Re₂BN (space group R3̄m); ML-r²SCAN; resistivity ρ at 300 K 13.8 μΩ-cm
Hf₃CdB₄ (space group R3̄m); ML-r²SCAN; resistivity ρ at 300 K 18.4 μΩ-cm